According to ML-DFT (r2SCAN), CaZnIn4Si2N8 [I-42m] has a largest shear piezoelectric modulus d of 10.5 pC/N. According to ML-DFT (r2SCAN), Ti2NiRuSb2 [I-42d] has a largest shear piezoelectric modulus d of 17.1 pC/N. At the ML-DFT (r2SCAN) level, RaZn2(BO3)2 [P212121] shows a largest shear piezoelectric modulus d of 8.6 pC/N. According to ML-DFT (r2SCAN), Zn4Ga4CuSbTe6S3 [Cc] has a largest shear piezoelectric modulus d of 2.70 pC/N. At the ML-r²SCAN+U and HSE06 level, C3FeSbO7 [I4mm] shows a largest shear piezoelectric modulus d of 17.7 pC/N. According to ML-r²SCAN+rVV10 and r²SCAN, BaHgSbSe4 [Ama2] has a largest shear piezoelectric modulus d of 13.5 pC/N. According to ML-r²SCAN+U and HSE06, H8CoS6 [P63cm] has a largest shear piezoelectric modulus d of 4.9 pC/N. According to ML-DFT (r2SCAN), half-Heusler yttrium platinum antimonide has a largest shear piezoelectric modulus d of 6.3 pC/N.